Estimates, from a fitted model

compound | ML-estimated band-gap energy [eV]
ZnScPO | 1.78
SrBaSO | 3.67
ordered GeTe<sub>0.8</sub>S<sub>0.2</sub> | 0.65
SrTiO<sub>2.85</sub>As<sub>0.15</sub> [Pm-3m] | 2.74
Zn<sub>0.92</sub>Ni<sub>0.08</sub>O | 3.27
RbPbBr1.2Cl1.8 | 2.94
Gd0.25Er0.75B66 | 0.91
Rb2SnHgTe3.5S0.5 | 1.17
ScCuCd<sub>0.0375</sub>Ca<sub>0.0125</sub>O<sub>2</sub> | 3.90
potassium thiogallate | 3.65
In0.25Tl0.75LaSeCl4 | 3.20
Ga<sub>1.92</sub>Al<sub>0.08</sub>CuS<sub>3.5</sub> | 2.45
cesium hafnium bromide | 4.20
MgCeCsSe<sub>3</sub> | 2.52
Hg<sub>4</sub>K<sub>10</sub>Ge<sub>4</sub>S<sub>17</sub> | 2.80
KYSe2 | 3.27
AgYbP | 0.80
ZnNd<sub>2</sub>S<sub>4</sub> | 2.61
PdLaAgO<sub>3</sub> | 1.35
SnBeAs<sub>2</sub> | 1.20
PrClS | 2.94
YTmNb<sub>1.5</sub>V<sub>0.5</sub>O<sub>8</sub> | 3.84
AgNa<sub>3</sub>Te<sub>2</sub> | 2.33
Zr0.91Ti0.09S3 | 1.83